Q: What does ML-r2SCAN on a learned potential's paths give for vacancy-mediated Co self-diffusion in TaCo$_7$ (space group P$\bar{6}$m2, #187) (path: the easiest)?
A: The migration energy barrier is 0.87 eV.

Task: estimate the ML-r2SCAN meta-GGA result for Rh$_4$Pt$_4$In (space group P1, #1).
Answer: formation energy per atom -0.13 eV per atom

Task: estimate the ML-r2SCAN+rVV10 result for C$_{18}$H$_{16}$CuNa$_2$O$_{16}$ (space group P$\bar{1}$, #2).
Answer: hole mass 21.4 m_e

Q: What does ML-HSE06 hybrid DFT give for In at the Cd position (In$_\text{Cd}$) in AgCuCdSiS$_4$ (space group I$\bar{4}$, #82) (remark: further charges may be stable)?
A: The (0/-1) thermodynamic transition level above the valence band edge is 1.92 eV.

Q: What does ML-HSE06 + SOC give for the Zn$_{0.3125}$Cd$_{0.6875}$S$_{0.6875}$Te$_{0.3125}$/In$_{0.5625}$Al$_{0.25}$Ga$_{0.1875}$As$_{0.0625}$P$_{0.9375}$ heterojunction, coherently strained to (001)-oriented InP (remark: this method failed a lab check)?
A: The conduction band offset of In$_{0.5625}$Al$_{0.25}$Ga$_{0.1875}$As$_{0.0625}$P$_{0.9375}$ with respect to Zn$_{0.3125}$Cd$_{0.6875}$S$_{0.6875}$Te$_{0.3125}$ is 0.41 eV.

Task: estimate the ML-r2SCAN meta-GGA result for a neutral B vacancy (V$_\text{B}$) in BNiAg (space group Pnma, #62) (B-rich).
Answer: formation energy E$_f$ 0.89 eV

Task: estimate the ML-r2SCAN meta-GGA result for a neutral P vacancy in AgCu2PO4 (space group P-1) (P-rich).
Answer: formation energy E$_f$ 9.18 eV

Task: estimate the ML-r2SCAN meta-GGA result for the (10$\bar{1}$1) face of hexagonal Gd(OH)$_3$.
Answer: surface energy γ 0.49 J/m2